ML estimates for real and hypothetical materials (not first-principles results).

With ML-r2SCAN, we obtain for a film of NiGe on AlGaN₂ (0001) a γ_int of 1.70 J m-2. With ML-r2SCAN, we obtain for Zn₂C₃O₈(101̄0) surface (P6₃mc, no. 186) a specific surface energy of 0.60 J m-2. With ML-r2SCAN, we obtain for Ba5Sr2Ca4 (C2/m) a plasma frequency ωp of 1.33 eV. With ML-HSE06, we obtain for V_{Bi} in DyBi₂O₄I (P4/mmm, no. 123) (remark: further charges may be stable; 4f levels left out) an E(+1/0) - E_VBM of 0.47 eV. Calculations on the a-Al₀.₇Ta₀.₃O₁.₅₄N₀.₁₇/GaN heterojunction with ML-r2SCAN with hybrid band edges (remark: a learned potential made the glass; this method failed a lab check) yield a conduction band step from GaN to Al₀.₇Ta₀.₃O₁.₅₄N₀.₁₇ of 1.91 eV. With ML-r2SCAN+U, we obtain for the (011) surface of MgFeO2 (Pmmn) a specific surface energy of 1.08 J m-2. Calculations on TlInTe₂ (100) deposited on GeAsSe (001) with ML-r2SCAN+rVV10 with HSE06 band edges yield a valence band step from GeAsSe to TlInTe₂ of 0.62 eV. Calculations on SrCu₄Zn₄(114) surface (I4/m, no. 87) with an ML model of the study of adsorption in HSE06+D4 (starting from r2SCAN's structures) yield a F* adsorption energy ΔE_ads (hybrid DFT, HSE06+D4) of -1.89 eV. With ML-r2SCAN, we obtain for SrIrPdAs2 (I-4m2) a formation enthalpy of -0.69 eV atom⁻¹. Calculations on the β-(Al₀.₇₅Ga₀.₂₅)₂O₃–β-Al₀.₂₅In₀.₅Ga₁.₂₅O₃ heterointerface, coherently strained to (001)-oriented β-Al₀.₅Ga₁.₅O₃ with an ML model of a dielectric-dependent hybrid with spin–orbit coupling (remark: this method failed a lab check) yield a valence band step from β-Al₀.₂₅In₀.₅Ga₁.₂₅O₃ to β-Al₁.₅Ga₀.₅O₃ of -0.54 eV. With ML-r2SCAN with hybrid band edges, we obtain for the a-Fe₀.₅Sc₀.₅O₁.₂₉N₀.₁₄/4H-SiC heterojunction (remark: a learned potential made the glass; this method failed a lab check) a conduction band step from 4H-SiC to Fe₀.₅Sc₀.₅O₁.₂₉N₀.₁₄ of 0.15 eV. With ML-r2SCAN with hybrid band edges, we obtain for amorphous Ho2O3 on GaN (remark: a learned potential made the glass; this method failed a lab check; 4f levels left out) a conduction band step from GaN to Ho₂O₃ of 1.23 eV. Calculations on Sc₅In₂Ga₃N₁₀ (P3m1, no. 156) with ML-r2SCAN yield an estimated bandgap of 0.63 eV. Calculations on Y₄C₃N(022̄1) surface (R3̄m, no. 166) with ML-RPBE yield a RPBE-calculated nitrogen adsorption energy ΔE_N* of -1.47 eV. Calculations on Cd₂SbF (I4̄2d, no. 122) with ML-HSE06+D3 yield an estimated bandgap of 0.34 eV. With ML-HSE06, we obtain for Sr₄Se₃Te (R3m, no. 160) a high-frequency relative permittivity of 3.75. With ML-HSE06, we obtain for Sᵢ in SrMg₂S₃ (P3̄m1, no. 164) (remark: further charges may be stable) an E(+1/0) - E_VBM of 0.48 eV. With ML-r2SCAN, we obtain for ScPtCu₂ (Fm3̄m, no. 225) an estimated bandgap of 0.00 eV. Calculations on Co₆₃Ti₁₁B₂₆ metallic glass with ML-r2SCAN (remark: a learned potential made the glass) yield a formation energy per atom of -0.12 eV atom⁻¹. With ML-r2SCAN, we obtain for neutral V_{P} in H₆In₂₃P (Fm3̄m, no. 225) (μ_P at the P-rich limit) a formation energy E_f of 1.07 eV. Calculations on the Fe (100)/Bi₂MoO₆ (110) contact with ML-r2SCAN+rVV10 with HSE06 band edges (remark: this method failed a lab check) yield a Schottky barrier Φn of 0.25 eV. Calculations on Sr₃Ni₂Ga₉ (Immm, no. 71) with ML-r2SCAN+rVV10 yield an estimated bandgap of 0.00 eV. With ML-r2SCAN with HSE06's shift, we obtain for a-Zr₃₆P₄₁Se₂₃ (remark: a learned potential made the glass; this method failed a lab check) an estimated Tauc gap of 2.14 eV. With ML-r2SCAN with HSE06 band edges, we obtain for a film of OsO₂ on CdS (0001) (remark: this method failed a lab check) a Schottky barrier Φn of 0.60 eV. Calculations on LaYGeSe (R3m, no. 160) with ML-r2SCAN+rVV10 yield an estimated bandgap of 0.00 eV. Calculations on KRb₂NaLu₄O₈(0001) surface (P6₃/mmc, no. 194) (from the bulk band edges) with ML-HSE06 yield a valence band maximum below the vacuum level of 2.15 eV. With ML-HSE06, we obtain for Zr_{Nb} in TlNbO₃ (thallium metaniobate) (R3m, no. 160) (remark: further charges may be stable) an E(0/-1) - E_VBM of 0.17 eV. Calculations on the CuZn (110)/sinoite-type Si₂N₂O (110) interface with ML-r2SCAN+rVV10 with HSE06 band edges yield a Schottky barrier Φn of 4.17 eV. Calculations on the Au (111)/Sr₃GeO (010) contact with ML-r2SCAN+rVV10 with HSE06 band edges (remark: this method failed a lab check) yield a Schottky barrier Φn of 0.94 eV. Calculations on the Rh (001)/cubic perovskite-type KMgF₃ (110) interface with ML-r2SCAN+rVV10 with HSE06 band edges yield a Schottky barrier Φn of 3.84 eV. With ML-r2SCAN with HSE06's shift, we obtain for a-W₈Te₇₆Se₁₆ (remark: a learned potential made the glass; this method failed a lab check) an estimated Tauc gap of 0.64 eV. Calculations on the CdS–In₀.₆₈₇₅Al₀.₁₂₅Ga₀.₁₈₇₅As₀.₃₁₂₅P₀.₆₈₇₅ heterointerface, coherently strained to (001)-oriented InP with ML-HSE06 with spin–orbit coupling (remark: this method failed a lab check) yield a valence band step from In₀.₆₈₇₅Al₀.₁₂₅Ga₀.₁₈₇₅As₀.₃₁₂₅P₀.₆₈₇₅ to CdS of -1.06 eV.